Estimates for ideal, clean interfaces

formula, functional, work of separation [J/m²]
I4/mmm Bi2O2Se(101) on Cmme Pb2OClF(111), ML-r²SCAN+rVV10, 1.04